Values estimated by a neural network for known or invented materials (not calculations):

Formula  Functional  Remark  Work of separation [J/m²]
Fm-3m SrCl2(111) on Pnma YScO3(001)  ML-r²SCAN+rVV10  this method failed a lab check  1.0
SrF2(111) [Fm-3m]/Ni(100) [Fm-3m]  ML-r²SCAN+rVV10  this method failed a lab check  0.9
GaP(100) [F-43m]/Ag2BaSnSe4(001) [I222]  ML-r²SCAN+rVV10  this method failed a lab check  1.1
GaGeTe(0001) [R-3m]/Lu(10-10) [P63/mmc]  ML-r²SCAN+rVV10  this method failed a lab check  1.7
LaCu2(10-11) [P6/mmm]/BaBiO3(010) [C2/m]  ML-r²SCAN+rVV10  this method failed a lab check  3.5
AcCl3(10-10) [P63/m]/GeSe(100) [Pnma]  ML-r²SCAN+rVV10  this method failed a lab check  0.2
P4/nmm HfSiS(001) on I4/mmm BaO2(001)  ML-r²SCAN+rVV10  this method failed a lab check  0.4
I-42d CdSiAs2(110) on Pnma YF3(010)  ML-r²SCAN+rVV10  this method failed a lab check  0.4
I41/amd Sn(110) on R-3m KDyS2(0001), fit 3  ML-r²SCAN+rVV10  this method failed a lab check  0.3
P4/mmm Ca3BN3(110) on P-6m2 ZrTe(11-20)  ML-r²SCAN+rVV10  this method failed a lab check  1.4
Ti2AlN(10-10) [P63/mmc]/Y3Ge5(010) [Fdd2]  ML-r²SCAN+rVV10  this method failed a lab check  1.6
Rb2Te(111) [Fm-3m]/GaS(0001) [P63/mmc]  ML-r²SCAN+rVV10  this method failed a lab check  0.2
BaNbO3(110) [Pm-3m]/SiGe(110) [F-43m], fit 2  ML-r²SCAN+rVV10  this method failed a lab check  1.7
LiTl(111) [Pm-3m]/SbI3(0001) [R-3]  ML-r²SCAN+rVV10  this method failed a lab check  0.5
PtSb(10-11) [P63/mmc]/BaTiO3(11-20) [R3m]  ML-r²SCAN+rVV10  this method failed a lab check  0.9
Zn2SnO4(101) [Imma] [spinel (111)]/InGaP2(100) [P-4m2] [zincblende (110)], fit 3  ML-r²SCAN+rVV10  this method failed a lab check  1.2
Au(111) [Fm-3m]/InP(110) [F-43m]  ML-r²SCAN+rVV10  this method failed a lab check  1.4
YN(100) [Fm-3m]/Sb2Te3(0001) [R-3m]  ML-r²SCAN+rVV10  this method failed a lab check  0.5
AlInAs2(112) [P-4m2] [zincblende (110)]/BiO2(11-1) [C2/c]  ML-r²SCAN+rVV10  this method failed a lab check  2.2
RbSmO2(10-14) [R-3m]/As2Se3(010) [P21/c]  ML-r²SCAN+rVV10  this method failed a lab check  0.4
SrY2O4(001) [Pnma]/InAs(110) [F-43m]  ML-r²SCAN+rVV10  this method failed a lab check  0.7
ScAl3C3(0001) [P63/mmc]/Na(100) [Fm-3m]  ML-r²SCAN+rVV10  this method failed a lab check  1.2
CdGeAs2(110) [I-42d]/KO(110) [Cmce]  ML-r²SCAN+rVV10  this method failed a lab check  0.6
BiSe2(100) [C2/m]/CuAlS2(110) [I-42d]  ML-r²SCAN+rVV10  this method failed a lab check  0.6
AlGaN2(010) [Pmc21] [wurtzite (10-10)]/MgCN2(01-12) [R-3m]  ML-r²SCAN+rVV10  this method failed a lab check  0.9
PtCoO2(01-12) [R-3m]/InTaO4(110) [P2/c]  ML-r²SCAN+rVV10  this method failed a lab check  1.4
WS2(0001) [P63/mmc]/TmOI(001) [P4/nmm], fit 2  ML-r²SCAN+rVV10  this method failed a lab check  0.2
I-42d AgAlTe2(110) on I-4 Ni3P(101), fit 2  ML-r²SCAN+rVV10  this method failed a lab check  1.7
TlInSe2(110) [I4/mcm]/MgTe2(110) [Pa-3]  ML-r²SCAN+rVV10  this method failed a lab check  0.4
Y2Ge2O7(100) [P43212]/SrF2(111) [Fm-3m]  ML-r²SCAN+rVV10  this method failed a lab check  0.9
NbN(10-11) [P-6m2]/Hf5Al3N(10-10) [P63/mcm]  ML-r²SCAN+rVV10  this method failed a lab check  3.6
GaAs(110) [F-43m]/P(010) [Cmce]  ML-r²SCAN+rVV10  this method failed a lab check  0.3